Estimates, from a fitted model

For each compound: ML-estimated linear thermal expansivity [10⁻⁶/K]; ML-estimated shear modulus [GPa]; ML-estimated Young's modulus [GPa]; ML-estimated bulk modulus [GPa]
Cs₃Cu₈S₆ | 31, 17.8, 45, 39.9
Fe2NbSi | 9, 118, 300, 215
Pr3HO6 | 11, 50.0, 130, 126
K₂Yb₃Ta₃W₂O₁₉ | 7.8, 66, 170, 135
BaIn₂GeS₆ | 11, 19.1, 50, 38.2
Mg₀.₀₄Cd₀.₉₆ | 30, 19.4, 55, 46.7
I4/mmm DyAl₁₁Ti | 15, 53, 140, 89
Ce0.95Al0.05 | 9, 12.7, 33, 23.9
CaBi | 20, 19.6, 49, 36.2
Sr₅Nb₃O₁₂ | 12, 42.5, 110, 90
Eu₃Bi₅O₁₂ | 10, 36.6, 90, 77
Sr₄Zn₂Ge₃ | 17, 30.3, 71, 45.4
TiZr₄B₅ | 7.1, 142, 340, 180
Hf₆Si₂B | 8, 102, 250, 152
ReCl | 20, 26.7, 67, 49.0
Ga₄Fe₆Si₆NiO₂₅ | 5.9, 78, 200, 174